Estimates, from a fitted model

For each compound: ML-estimated index of refraction; ML-estimated Young's modulus [GPa]
C1 Cl2 S3 Zn2 is 1.92 26.5
Sr₀.₅Ni₀.₅H₂O₂ is 1.69 75
Zn₀.₉₈₆Sb₀.₂₅₉Te₀.₃₀₂Se₀.₄₅₃ is 2.88 71
Rb4Ba3Si3Pd6Se17 is 2.64 32.9
F8 Mg1 S2 V2 is 1.63 52
Ca3 Cr2 H12 O12 is 1.72 86
Ca1 Cl2 Li12 O6 (P321, No. 150) is 1.66 96
Ge1 Mg1 P2 is 2.95 87